Calculated results with some random noise added

We ran approximate HSE06 on a single Nb atom replacing Hf directly beside the Mg_Hf substitutional defect in monoclinic HfO2 and found that its binding energy at E_F = the conduction band's bottom is -0.38 eV.
When the nearest-neighbour configuration of a single N atom replacing C and N substituting for C in 4H-SiC [P63mc] is calculated with approximate HSE06, the complex binding energy for total charge +2 is 0.07 eV.